Machine-learning estimates, not calculations

{"compound": "molybdite-structured molybdenum trioxide (100) covered by CuZn(110)", "method": "ML-predicted r²SCAN+rVV10", "remark": "this method failed a lab check: a work of adhesion's change between two substrates", "ideal work of separation (W_sep) [J/m^2]": 0.83}
{"compound": "Pm-3m AuZn(100) on Pm-3m CsBr(110)", "method": "ML-predicted r²SCAN+rVV10", "remark": "this method failed a lab check: work of separation", "separation work [J/m^2]": 0.42}
{"compound": "germanium difluoride (101) (P2_12_12_1) deposited on barium aluminate (10-10) (P6_322)", "method": "ML-predicted r²SCAN+rVV10", "separation work [J/m^2]": 1.21}
{"compound": "La(001) on W2C(111) (ζ-Fe2N structure)", "method": "ML-predicted r²SCAN+rVV10", "remark": "this method has passed no lab check, and failed one on pairs that react", "ideal work of separation (W_sep) [J/m^2]": 3.13}
{"compound": "Fm-3m TiN(100) on P213 RuSi(100)", "method": "ML-predicted r²SCAN+rVV10", "remark": "this method failed a lab check: work of separation", "separation work [J/m^2]": 2.33}
{"compound": "Cmcm Zr3AlN(021) on P42/mnm GeO2(110)", "method": "ML-predicted r²SCAN+rVV10", "remark": "this method failed a lab check: work of separation", "separation work [J/m^2]": 3.28}
{"compound": "LaCu2(10-11) (P6/mmm) deposited on tantalum(100) (Im-3m)", "method": "ML-predicted r²SCAN+rVV10", "separation work [J/m^2]": 2.89}
{"compound": "cobalt monosilicide (110) (P2_13) deposited on niobium gallium carbide (10-10) (P6_3/mmc)", "method": "ML-predicted r²SCAN+rVV10", "separation work [J/m^2]": 2.69}
{"compound": "molybdenum diphosphide (010) (Cmc2_1) deposited on cesium azide (101) (I4/mcm)", "method": "ML-predicted r²SCAN+rVV10", "remark": "this method failed a lab check: work of separation", "separation work [J/m^2]": 0.43}
{"compound": "P4/mbm Nb3B2(100) on C2/m Y2Si2O7(110)", "method": "ML-predicted r²SCAN+rVV10", "remark": "this method failed a lab check: work of separation", "separation work [J/m^2]": 1.77}
{"compound": "Pm-3m SmRh(110) on Pm-3m Ti3AlN(110)", "method": "ML-predicted r²SCAN+rVV10", "separation work [J/m^2]": 3.44}
{"compound": "hafnium ditelluride (0001) (P-3m1) deposited on copper tantalum telluride (110) (P-43m)", "method": "ML-predicted r²SCAN+rVV10", "remark": "this method failed a lab check: work of separation", "separation work [J/m^2]": 0.31}
{"compound": "diplatinum silicide (101) (I4/mmm) deposited on strontium dialuminate (100) (C2/c)", "method": "ML-predicted r²SCAN+rVV10", "remark": "this method failed a lab check: work of separation", "separation work [J/m^2]": 0.76}
{"compound": "Hf2Te(001) (C2/m) deposited on LaGa2(0001) (P6/mmm)", "method": "ML-predicted r²SCAN+rVV10", "separation work [J/m^2]": 1.5}
{"compound": "strontium tungstate (101) (I4_1/a) deposited on strontium pyrotantalate (010) (Cmcm)", "method": "ML-predicted r²SCAN+rVV10", "separation work [J/m^2]": 0.8}
{"compound": "Co2MnSi(111) (Fm-3m) deposited on FeCo(110) (Pm-3m)", "method": "ML-predicted r²SCAN+rVV10", "separation work [J/m^2]": 4.38}
{"compound": "InGaSb2(112) (P-4m2) [zincblende (110)] deposited on manganese dioxide (110) (P4_2/mnm)", "method": "ML-predicted r²SCAN+rVV10", "separation work [J/m^2]": 1.49}
{"compound": "molybdenum disulfide (0001) (R3m) deposited on silica(101) (P4_12_12)", "method": "ML-predicted r²SCAN+rVV10", "separation work [J/m^2]": 0.65}
{"compound": "Im-3m W(100) on I4/mmm Ca4Bi2O(001)", "method": "ML-predicted r²SCAN+rVV10", "remark": "this method failed a lab check: work of separation", "separation work [J/m^2]": 1.59}
{"compound": "ruthenium diantimonide (010) (Pnnm) deposited on Mg3Nb6O11(01-12) (P-3m1)", "method": "ML-predicted r²SCAN+rVV10", "separation work [J/m^2]": 1.41}
{"compound": "Hf3AlN(021) (Cmcm) deposited on aluminum(110) (Fm-3m)", "method": "ML-predicted r²SCAN+rVV10", "separation work [J/m^2]": 2.84}
{"compound": "calcium titanate (010) (Pnma) deposited on germanium(100) (Fd-3m)", "method": "ML-predicted r²SCAN+rVV10", "separation work [J/m^2]": 0.9}
{"compound": "yttrium monosilicide (111) (Cmcm) deposited on hafnium(10-10) (P6_3/mmc)", "method": "ML-predicted r²SCAN+rVV10", "separation work [J/m^2]": 2.81}
{"compound": "TiGa3(101) (I4/mmm) deposited on BaAg2(011) (Imma)", "method": "ML-predicted r²SCAN+rVV10", "separation work [J/m^2]": 1.62}